Estimates for ideal, clean interfaces

1. Pd4S (100) grown on TcP3 (100): estimated r2SCAN+rVV10 (remark: this method failed a lab check: work of separation) interface separation energy 3.2 J m-2
2. Cu2SnTe3 (010) grown on RbCaF3 (110): estimated r2SCAN+rVV10 (remark: this method failed a lab check: work of separation) interface separation energy 0.5 J m-2
3. Sr(001) on Sn-ended Ti2SnC(0001) (211 MAX structure): estimated r2SCAN+rVV10 (remark: this method has passed no lab check, and failed one on pairs that react) work of interfacial separation per unit area 1.8 J m-2
4. Pm-3m TbHg(100) on Pnma Pt3Ge2(101): estimated r2SCAN+rVV10 interface separation energy 3.5 J m-2
5. Y2Ge2O7 (001) grown on RbBr (100): estimated r2SCAN+rVV10 interface separation energy 0.6 J m-2
6. GaBO3 (10-11) grown on BaNiO3 (11-20): estimated r2SCAN+rVV10 interface separation energy 1.1 J m-2
7. LaCu2 (0001) grown on Ag4SiO4 (101): estimated r2SCAN+rVV10 (remark: this method failed a lab check: work of separation) interface separation energy 3.7 J m-2
8. Pd (100) grown on AgCuS (110): estimated r2SCAN+rVV10 (remark: this method failed a lab check: work of separation) interface separation energy 2.5 J m-2
9. Pm-3m HoTl(111) on Im-3m W(110): estimated r2SCAN+rVV10 interface separation energy 3.1 J m-2
10. 4H SiC(10-10) on Immm Li2PdO2(011): estimated r2SCAN+rVV10 interface separation energy 2 J m-2
11. InGaN2 (100) [wurtzite (11-20)] grown on AlGaN2 (010) [wurtzite (10-10)]: estimated r2SCAN+rVV10 interface separation energy 1.5 J m-2
12. TiAlN2 (001) [rock salt (100)] grown on Bi2SiO5 (110): estimated r2SCAN+rVV10 (remark: this method failed a lab check: work of separation) interface separation energy 1.9 J m-2
13. Fm-3m ZrC(100) on Cmcm YGe3(010): estimated r2SCAN+rVV10 interface separation energy 2 J m-2
14. Nb (110) grown on LaBr3 (10-10): estimated r2SCAN+rVV10 (remark: this method failed a lab check: work of separation) interface separation energy 0.7 J m-2
15. ZrC (100) grown on Al (100): estimated r2SCAN+rVV10 interface separation energy 2.3 J m-2
16. PrH2 (111) grown on Ag (111): estimated r2SCAN+rVV10 interface separation energy 1.4 J m-2
17. P6/mmm NbAu2(10-10) on P-6m2 TaN(10-11): estimated r2SCAN+rVV10 interface separation energy 4.7 J m-2
18. Nb5Te4 (100) grown on cubic CdSe (110): estimated r2SCAN+rVV10 (remark: this method failed a lab check: work of separation) interface separation energy 0.2 J m-2
19. TlInS2 (0001) grown on Ga2Te5 (100): estimated r2SCAN+rVV10 interface separation energy 0.2 J m-2
20. TiB (001) grown on YGa2 (11-20): estimated r2SCAN+rVV10 interface separation energy 3.1 J m-2
21. Fe3Al2Si4 (021) grown on Cu3Au (100): estimated r2SCAN+rVV10 interface separation energy 3.4 J m-2
22. tetragonal BaTiO3 (110) grown on CdSiAs2 (110): estimated r2SCAN+rVV10 interface separation energy 1.3 J m-2
23. ScB12 (110) grown on ZnSnSb2 (110): estimated r2SCAN+rVV10 (remark: this method failed a lab check: work of separation) interface separation energy 1.9 J m-2
24. Dy (0001) grown on KSmS2 (10-14): estimated r2SCAN+rVV10 (remark: this method failed a lab check: work of separation) interface separation energy 1.2 J m-2
25. P4/mbm Hf3Si2(100) on Fm-3m HfO2(110): estimated r2SCAN+rVV10 (remark: this method failed a lab check: work of separation) interface separation energy 2.1 J m-2
26. Pt3Ge2 (100) grown on Ho2O2Se (0001): estimated r2SCAN+rVV10 (remark: this method failed a lab check: work of separation) interface separation energy 1.3 J m-2
27. Zn(0001) on MoSi2(101) (molybdenum disilicide structure): estimated r2SCAN+rVV10 (remark: this method has passed no lab check, and failed one on pairs that react) work of interfacial separation per unit area 1.9 J m-2
28. SrHg (100) grown on Zr2Ni (211): estimated r2SCAN+rVV10 interface separation energy 2.3 J m-2
29. LaCu2 (10-11) grown on MoP2 (111): estimated r2SCAN+rVV10 interface separation energy 2.6 J m-2
30. MoN (10-10) grown on BaS (100): estimated r2SCAN+rVV10 (remark: this method failed a lab check: work of separation) interface separation energy 0.9 J m-2
31. YB2 (10-11) grown on hexagonal MoS2 (0001): estimated r2SCAN+rVV10 (remark: this method failed a lab check: work of separation) interface separation energy 0.9 J m-2
32. PaAs (100) grown on ZnSb2O6 (100): estimated r2SCAN+rVV10 (remark: this method failed a lab check: work of separation) interface separation energy 4.1 J m-2